{"formula": "AlAs7", "sg": "I4/mmm", "xc": "ML-DFT-r2SCAN", "interband ε2 (1.25 eV)": 32.6}
{"formula": "Ti4NbNi5Sn5", "sg": "R3m", "xc": "ML-DFT-r2SCAN", "interband ε2 (1.25 eV)": 8.4}
{"formula": "trigonal NbAg2ZnGa", "sg": "No. 156", "xc": "ML-DFT-r2SCAN", "interband ε2 (1.25 eV)": 24.4}
{"formula": "cubic La2IrGa", "sg": "No. 225", "xc": "ML-DFT-r2SCAN", "interband ε2 (1.25 eV)": 23.8}
{"formula": "monoclinic HfTiW", "sg": "No. 12", "xc": "ML-DFT-r2SCAN", "interband ε2 (1.25 eV)": 30.6}
{"formula": "PtZn6Al2", "sg": "P4/mmm", "xc": "ML-DFT-r2SCAN", "interband ε2 (1.25 eV)": 46.4}
{"formula": "hexagonal TiMn2P4Pt9", "sg": "No. 174", "xc": "ML-DFT-r2SCAN", "interband ε2 (1.25 eV)": 29.8}
{"formula": "monoclinic HfNbSe4", "sg": "No. 10", "xc": "ML-r2SCAN+rVV10", "interband ε2 (1.25 eV)": 9.4}
{"formula": "tetragonal Ca2Rh3AuSc4", "sg": "No. 115", "xc": "ML-DFT-r2SCAN", "interband ε2 (1.25 eV)": 25.2}
{"formula": "YIr2Cr2", "sg": "P4/nmm", "xc": "ML-DFT-r2SCAN", "interband ε2 (1.25 eV)": 33.0}
{"formula": "Ca5LaPd6", "sg": "Cmmm", "xc": "ML-DFT-r2SCAN", "interband ε2 (1.25 eV)": 36.6}
{"formula": "orthorhombic NiBi8Pt", "sg": "No. 61", "xc": "ML-DFT-r2SCAN", "interband ε2 (1.25 eV)": 49.6}
{"formula": "RbLaYSbPt10Rh2", "sg": "P-3m1", "xc": "ML-DFT-r2SCAN", "interband ε2 (1.25 eV)": 32.0}
{"formula": "CaHoTe2", "sg": "R-3m", "xc": "ML-r2SCAN+rVV10", "interband ε2 (1.25 eV)": 2.46}
{"formula": "trigonal ScNiCuGe", "sg": "No. 164", "xc": "ML-DFT-r2SCAN", "interband ε2 (1.25 eV)": 18.7}
{"formula": "orthorhombic NbPdB", "sg": "No. 63", "xc": "ML-DFT-r2SCAN", "interband ε2 (1.25 eV)": 29.6}